Estimates from a network trained on simulations for known or invented materials (not first-principles results).

With ML-r²SCAN, we obtain for MgY2SnN4 [Pc] a calculated density of 5.12 g/cm³. With ML-r²SCAN, we obtain for Pt3PdMg4 [No. 166] a calculated density of 10.4 g/cm³.